Surrogate-model predictions for possibly hypothetical materials (not calculations).

## crystalline TaTiN2/amorphous HfO2 stack, with 2 interfacial O atoms per nm²
ML-DFT-r2SCAN results
remark: a learned potential made the glass
unrelaxed work of separation: 3.55 J/m²